Surrogate-model predictions for materials that may not exist (not calculations)

α-W(111) on top of Hf₂S(101̄2) by ML-r2SCAN+rVV10 → shortest distance across 2.5 Å
TaO₂(100) on top of Ca₃BN₃(110) by ML-r2SCAN+rVV10 → shortest distance across 2.0 Å
HoTe(100) on top of Bi₂O₂Se(103) by ML-r2SCAN+rVV10 → shortest distance across 2.1 Å
CuInTe₂(001) on top of MoSe₂(0001), lattice match 2 by ML-r2SCAN+rVV10 → shortest distance across 3.5 Å
Na(110) on top of SnO₂(100) by ML-r2SCAN+rVV10 → shortest distance across 2.2 Å
NbB(010) on top of Ca₄Al₆O₁₃(100) by ML-r2SCAN+rVV10 → shortest distance across 2.0 Å
Mo₂N(001) on top of t-ZrO₂(001) by ML-r2SCAN+rVV10 → shortest distance across 2.1 Å
Cmcm La3TaO7(100) on Pnma LaFeO3(001), fit 2 by ML-r2SCAN+rVV10 → shortest distance across 2.2 Å
ZnSb(100) on top of Ni₃Sn₄(100) by ML-r2SCAN+rVV10 → shortest distance across 2.4 Å
SrPd₅(112̄1) on top of GaF₃(011̄2) by ML-r2SCAN+rVV10 → shortest distance across 2.2 Å
CaCO₃(0001) on top of BaF₂(111) by ML-r2SCAN+rVV10 → shortest distance across 2.3 Å
TaAs(001) on top of BaSiO₃(001) by ML-r2SCAN+rVV10 → shortest distance across 2.1 Å
PbTi₃O₇(001) on top of cubic ZnS(110) by ML-r2SCAN+rVV10 → shortest distance across 2.0 Å
Im-3m Ta(110) on P-62m NaO(10-10) by ML-r2SCAN+rVV10 → shortest distance across 2.0 Å
Sn(100) on top of Ag₃PS₄(100) by ML-r2SCAN+rVV10 → shortest distance across 2.7 Å
MgAg(100) on top of GaAs(111)A, lattice match 3 by ML-r2SCAN+rVV10 → shortest distance across 2.5 Å
Fm-3m ZrN(100) on R-3m Ba3As2O8(0001) by ML-r2SCAN+rVV10 → shortest distance across 2.3 Å
KLaS₂(101̄4) on top of Mg₂Sn(111) by ML-r2SCAN+rVV10 → shortest distance across 2.5 Å
NaI(110) on top of RuSi(110) by ML-r2SCAN+rVV10 → shortest distance across 2.7 Å
Pnma CaTiO3(010) on Fd-3m Ge(110), fit 2 by ML-r2SCAN+rVV10 → shortest distance across 1.9 Å
YPt₃(100) on top of LaGa₂(101̄1) by ML-r2SCAN+rVV10 → shortest distance across 2.4 Å
MoGe₂(100) on top of InN(112̄0) by ML-r2SCAN+rVV10 → shortest distance across 1.9 Å
Ti₃AlC(100) on top of RuAl(100) by ML-r2SCAN+rVV10 → shortest distance across 2.1 Å
BaBr₂(001) on top of PtS(101) by ML-r2SCAN+rVV10 → shortest distance across 2.6 Å
Pnnm FeP2(101) on Pm-3m CsPbBr3(100), fit 2 by ML-r2SCAN+rVV10 → shortest distance across 2.4 Å
MgBr₂(0001) on top of Ru(101̄0) by ML-r2SCAN+rVV10 → shortest distance across 2.8 Å
Pt₂Ge(101̄0) on top of Ca₃PN(110) by ML-r2SCAN+rVV10 → shortest distance across 1.8 Å
BaO₂(001) on top of Cr₂AlC(0001) by ML-r2SCAN+rVV10 → shortest distance across 1.8 Å
CuAl₂(110) on top of Bi₂Te₂S(0001) by ML-r2SCAN+rVV10 → shortest distance across 2.7 Å
Hf₂Si(101) on top of InAs(111)A by ML-r2SCAN+rVV10 → shortest distance across 2.6 Å
P2/c ZnWO4(010) on P-4m2 Si3Ge(210) [diamond structure (310)] by ML-r2SCAN+rVV10 → shortest distance across 1.7 Å
Sr₂NBr(101̄4) on top of GeAsSe(001) by ML-r2SCAN+rVV10 → shortest distance across 3.1 Å